Machine-learning estimates for materials that may not exist (not first-principles results):

With ML-DFT-r2SCAN, we obtain for CaAu3Sb2 (space group Immm, orthorhombic) a bulk modulus of 73 GPa. Calculations on HfGa7Sb8 (space group F-43m) with ML-r²SCAN+rVV10 yield a bulk modulus of 53 GPa. With ML-DFT-r2SCAN, we obtain for HfV2Co (space group Pmn2_1, orthorhombic) a bulk modulus of 158 GPa. Calculations on InNb3(PO4)6 (space group R3) with ML-DFT-r2SCAN yield a bulk modulus of 62 GPa.